{"formula": "TiFeCuIr2Pd", "sg": "P1", "xc": "ML-DFT-r2SCAN", "plasma frequency [eV]": 3.1}
{"formula": "NiCrTe3", "sg": "Pnna, #52", "xc": "ML-DFT-r2SCAN", "formation energy [eV/atom]": -0.3}
{"formula": "melt-quenched amorphous Ag-Si (48 at.% Si, balance Ag)", "xc": "ML-DFT-r2SCAN", "remark": "a learned potential made the glass", "static dielectric constant": 19}
{"formula": "Al2Si2Te7", "sg": "C2/c, #15", "case": "Cl_Te, under the most favorable growth conditions for the defect", "xc": "ML-r2SCAN with HSE06 band edges", "remark": "further charges may be stable", "formation energy with Fermi level in mid gap [eV]": 1.1}
{"formula": "Cs6Fe2Ni3Cl16", "sg": "P-4", "xc": "ML-r2SCAN+U+rVV10", "mean electron effective mass [m_e]": 22}
{"formula": "Mn4H4BrKN2O3(100) surface", "sg": "P21/c, #14", "case": "from the bulk band edges", "xc": "ML-r2SCAN+rVV10", "ionization energy [eV]": 3.6}
{"formula": "RaCr2SnO6", "sg": "Cmcm, #63", "xc": "ML-DFT-HSE06", "predicted band gap [eV]": 4.2}
{"formula": "tetragonal AgTcO4(001) grown on cubic GaAs(110)", "xc": "ML-r2SCAN+rVV10 with HSE06 band edges", "valence offset (film less substrate) [eV]": -2.3}